ML estimates.

| crystal | symmetry | theory | transverse sound speed [km/s] |
|---|---|---|---|
| BaHo2S4 | Pnma | ML-r2SCAN+rVV10 | 2.56 |
| Ba2BGaO5 | Imma | ML-r²SCAN | 2.76 |
| Tl2(BF4)F | P-1 | ML-r2SCAN+rVV10 | 1.031 |
| Sc35In5Sn24P8 | Pmm2 | ML-r²SCAN | 2.91 |
| PdLaPt | I4mm | ML-r²SCAN | 1.63 |
| Sr2InSbO6 | Fm-3m | ML-r²SCAN | 3.65 |
| Sr3CaNb4Ni4Te12 | P21/m | ML-r2SCAN+rVV10 | 1.98 |
| HgBiS | P3m1 | ML-r2SCAN+rVV10 | 1.044 |
| ZrVCu2Si4 | P4mm | ML-r²SCAN | 4.35 |
| Nb14RhPt | Cmmm | ML-r²SCAN | 2.51 |
| Sr8Zr2Ga3Pd13 | Pmm2 | ML-r²SCAN | 1.84 |
| Bi2FeS4 | C2/m | ML-r2SCAN+rVV10 | 1.69 |
| ErMg4InSn | I4/mmm | ML-r²SCAN | 2.56 |
| EuZr2 | Imma | ML-r²SCAN | 1.97 |
| Ti10PdSn5 | I422 | ML-r²SCAN | 2.94 |
| LaVPt | P4/nmm | ML-r²SCAN | 1.64 |
| Hf6In2N | Immm | ML-r²SCAN | 2.16 |
| RaVF7 | P1 | ML-r²SCAN | 1.63 |
| IrNi4Pd | F-43m | ML-r²SCAN | 2.97 |
| HgSeS5 | P1 | ML-r2SCAN+rVV10 | 1.40 |
| Si3MgPt2 | Pmc21 | ML-r²SCAN | 2.62 |
| Mn2HfF8 | I-4 | ML-r2SCAN+U | 2.34 |
| CaAg2Ge2 | P-3m1 | ML-r²SCAN | 2.05 |
| Pd4CuGe3 | P4/mmm | ML-r²SCAN | 1.75 |
| Sr6RhSb2 | P-62m | ML-r²SCAN | 1.97 |
| Ti5OsSi12O36 | C2 | ML-r²SCAN | 3.98 |
| Sc2GaAgC | C2 | ML-r²SCAN | 3.19 |
| Pt2GaAl | P4/mmm | ML-r²SCAN | 2.03 |
| Ca2PdZn2 | Immm | ML-r²SCAN | 2.09 |
| Ga5Be24 | I-43m | ML-r²SCAN | 5.26 |
| Sc6Zn6In5Rh2 | Pmm2 | ML-r²SCAN | 2.56 |
| Sc3TlN | Pm-3m | ML-r²SCAN | 3.71 |